Q: What does ML-r2SCAN+rVV10 on a learned potential's paths give for diffusion of interstitial Al in Sc3AlP4 (space group P-43m, #215) (ion charge: 3, path: the easiest)?
A: The migration barrier is 0.95 eV.

Task: estimate the ML-r2SCAN meta-GGA result for the interface between Pb3Tl and ZrO2 (remark: a learned potential made the glass; this method failed a lab check).
Answer: effective workfunction Φ_eff 4.05 eV